Surrogate-model predictions for materials that may not exist (not simulated directly):

We ran ML-r2SCAN+rVV10 with HSE06 band edges on Pm_Mo in trigonal molybdenum sulfide selenide [P-3m1, No. 164] (remark: further charges may be stable; 4f levels left out) and found that its acceptor ionization energy (0/-) is 0.17 eV.